At the ML-r2SCAN+rVV10 level, a film of Tl(0001) on In₂O₃(112̄0) (corundum structure) (remark: this method failed a lab check) shows a work of separation of 0.88 J/m². According to ML-r2SCAN+rVV10, a film of Cu(001) on TiSi₂(010) (C49 structure) (remark: this method failed a lab check) has a work of separation of 3.12 J/m². At the ML-r2SCAN+rVV10 level, a film of Pd(111) on B-ended TiB₂(0001) (aluminium diboride structure) (remark: this method failed a lab check) shows a work of separation of 4.51 J/m². According to ML-r2SCAN+rVV10, a film of Pb(001) on Al₂SiO₅(001) (andalusite structure) (remark: this method failed a lab check) has a work of separation of 0.46 J/m². According to ML-r2SCAN+rVV10, a film of Ti(0001) on Y₂Si₂O₇(111) (thortveitite structure) (remark: this method failed a lab check) has a work of separation of 2.06 J/m². At the ML-r2SCAN+rVV10 level, Ru(0001) on Ta2Si(112) (CuAl2 structure) (remark: this method failed a lab check) shows a work of separation of 5.06 J/m². At the ML-r2SCAN+rVV10 level, a film of RuAl(110) on RuO₂(100) (rutile structure) (remark: this method failed a lab check) shows a work of separation of 3.03 J/m². At the ML-r2SCAN+rVV10 level, a film of Ag(111) on W₂C(101) (ζ-Fe2N structure) (remark: this method failed a lab check) shows a work of separation of 2.52 J/m². According to ML-r2SCAN+rVV10, a film of Ce(001) on LaScO₃(010) (orthorhombic perovskite structure) (remark: this method failed a lab check) has a work of separation of 2.13 J/m². At the ML-r2SCAN+rVV10 level, a film of Tl(0001) on KCl(001) (rock salt structure) (remark: this method failed a lab check) shows a work of separation of 0.24 J/m². According to ML-r2SCAN+rVV10, a film of Mo(110) on In₂O₃(110) (bixbyite structure) (remark: this method failed a lab check) has a work of separation of 2.60 J/m². At the ML-r2SCAN+rVV10 level, Sb(0001) on V2O5(001) (shcherbinaite structure) (remark: this method failed a lab check) shows a work of separation of 0.41 J/m². According to ML-r2SCAN+rVV10, Mo(110) on Sc-ended ScB2(11−21) (aluminium diboride structure) (remark: this method failed a lab check) has a work of separation of 3.08 J/m². At the ML-r2SCAN+rVV10 level, a film of Ca(001) on KBr(001) (rock salt structure) (remark: this method failed a lab check) shows a work of separation of 0.22 J/m². According to ML-r2SCAN+rVV10, a film of Ag(001) on WO₂(111) (tugarinovite structure) (remark: this method failed a lab check) has a work of separation of 1.22 J/m². At the ML-r2SCAN+rVV10 level, a film of Ir(111) on NaCl(001) (rock salt structure) (remark: this method failed a lab check) shows a work of separation of 0.47 J/m². At the ML-r2SCAN+rVV10 level, Al3Sc(111) on SrF2(110) (fluorite structure) (remark: this method failed a lab check) shows a work of separation of 0.55 J/m². According to ML-r2SCAN+rVV10, a film of Re(0001) on ZnO(112̄0) (wurtzite structure) (remark: this method failed a lab check) has a work of separation of 1.87 J/m². At the ML-r2SCAN+rVV10 level, a film of CuPd(110) on Sn-ended SrSnO₃(010) (orthorhombic perovskite structure) (remark: this method failed a lab check) shows a work of separation of 1.74 J/m². According to ML-r2SCAN+rVV10, Fe(110) on TiSi-ended Ti5Si3(0001) (Mn5Si3 structure) (remark: this method failed a lab check) has a work of separation of 3.96 J/m². At the ML-r2SCAN+rVV10 level, a film of In(101) on YF₃(111) (β-YF3 structure) (remark: this method failed a lab check) shows a work of separation of 0.36 J/m². At the ML-r2SCAN+rVV10 level, a film of Al(001) on Y₂O₃(110) (bixbyite structure) (remark: this method failed a lab check) shows a work of separation of 1.26 J/m². According to ML-r2SCAN+rVV10, a film of Ag(001) on CaWO₄(001) (scheelite structure) (remark: this method failed a lab check) has a work of separation of 0.47 J/m². According to ML-r2SCAN+rVV10, a film of Mo(110) on LiAlO₂(100) (γ-LiAlO2 structure) (remark: this method failed a lab check) has a work of separation of 0.95 J/m². At the ML-r2SCAN+rVV10 level, a film of Ga(010) on Na₂O(111) (antifluorite structure) (remark: this method failed a lab check) shows a work of separation of 0.46 J/m². At the ML-r2SCAN+rVV10 level, a film of Fe(110) on Ni₂B(101) (CuAl2 structure) (remark: this method failed a lab check) shows a work of separation of 4.68 J/m². According to ML-r2SCAN+rVV10, a film of Pt(111) on TiSi(001) (FeB structure) (remark: this method failed a lab check) has a work of separation of 4.61 J/m². According to ML-r2SCAN+rVV10, a film of Fe(110) on YF₃(010) (β-YF3 structure) (remark: this method failed a lab check) has a work of separation of 0.56 J/m². According to ML-r2SCAN+rVV10, a film of Zn(0001) on ZnF₂(100) (rutile structure) (remark: this method failed a lab check) has a work of separation of 0.31 J/m². At the ML-r2SCAN+rVV10 level, Rh(111) on Ti-ended Ti3AlC2(0001) (312 MAX structure) (remark: this method failed a lab check) shows a work of separation of 6.10 J/m². At the ML-r2SCAN+rVV10 level, a film of Cr(110) on NiSi(111) (MnP structure) (remark: this method failed a lab check) shows a work of separation of 3.93 J/m². At the ML-r2SCAN+rVV10 level, a film of Al(001) on Li₂O(111) (antifluorite structure) (remark: this method failed a lab check) shows a work of separation of 0.42 J/m².